Estimated by a model fitted to DFT

According to ML-hybrid DFT (HSE06), Cl on C's site next to interstitial Cu in 3C-SiC (F-43m) has a binding energy (positive if they attract) (Cl_C(+1) + Cu_i(-1) → Cl_C–Cu_i(0)) of 1.41 eV.
At the surrogate hybrid DFT (HSE06) level, Cl on N's site next to Hf on Ga's site in wurtzite GaN (P63mc) shows a binding energy (positive if they attract) (Fermi level at the valence band's top) of -1.14 eV.
At the surrogate hybrid DFT (HSE06) level, the strontium-titanium pair (Sr(Zn)–Ti(Zn)) in InGaZnO₄ (P2/m) (an ordered alloy) shows a binding energy (positive if they attract) (Sr_Zn(0) + Ti_Zn(+2) → Sr_Zn–Ti_Zn(+2)) of 0.14 eV.
According to ML-predicted hybrid DFT (HSE06), a defect pair of an oxygen-site vacancy and vanadium in an interstitial position in m-ZrO₂ has a binding energy (positive if they attract) (between neutral defects) of 1.21 eV.